Output of a DFT surrogate for possibly hypothetical materials (not simulated directly).

With ML-r2SCAN, we obtain for Sc2Ni7 [C2/m] a ħω_p of 3.18 eV.